Estimated by a model fitted to DFT

surrogate r2SCAN+rVV10 predicts that the B2 PrMg(110)/cubic BaSe(100) interface (remark: this method failed a lab check: work of separation) has a separation work of 0.64 J/m2.
surrogate r2SCAN+rVV10 gives the D03 LaMg₃(111)/cubic SrF₂(111) interface (remark: this method failed a lab check: work of separation) a separation work of 0.54 J/m2.
surrogate r2SCAN+rVV10 gives the B2 HoRh(110)/hexagonal SrAg₅(112̄1) interface a separation work of 2.03 J/m2.
surrogate r2SCAN+rVV10 gives the hexagonal TiB₂(0001)/cubic Co₂MnSi(211) interface a separation work of 4.88 J/m2.
surrogate r2SCAN+rVV10 predicts that the rhombohedral MoS₂(0001)/hexagonal WSe₂(0001) interface has a separation work of 0.37 J/m2.
surrogate r2SCAN+rVV10 predicts that the tetragonal CuInS₂(110)/perovskite YScO₃(100) interface has a separation work of 1.18 J/m2.
surrogate r2SCAN+rVV10 gives the B2 HoRh(111)/orthorhombic BaCu₂Se₂(001) interface (remark: this method failed a lab check: work of separation) a separation work of 2.57 J/m2.
surrogate r2SCAN+rVV10 gives Zn(0001) bonded to MoB₂(011̄2) (rhombohedral MoB₂ type) (remark: this method has passed no lab check, and failed one on pairs that react) an ideal work of separation (W_sep) of 2.53 J/m2.
surrogate r2SCAN+rVV10 gives the hexagonal BN(0001)/orthorhombic InS(101) interface a separation work of 0.26 J/m2.
surrogate r2SCAN+rVV10 gives the B2 YAg(111)/rhombohedral SrCN₂(112̄0) interface (remark: this method failed a lab check: work of separation) a separation work of 1.12 J/m2.
surrogate r2SCAN+rVV10 predicts that the hexagonal AuSn(101̄1)/hexagonal Cd(0001) interface has a separation work of 1.31 J/m2.
surrogate r2SCAN+rVV10 predicts that the tetragonal TiAl(101)/ε-GaSe(0001) interface (remark: this method failed a lab check: work of separation) has a separation work of 0.66 J/m2.